Task: estimate the ML-r2SCAN with HSE06 band edges result for a lithium dopant on a zinc site in tetragonal As4SiSnZn2 (I-4) (defect formation energy minimized over growth conditions) (remark: further charges may be stable).
Answer: E_form at the VBM (q = -1) 0.8 eV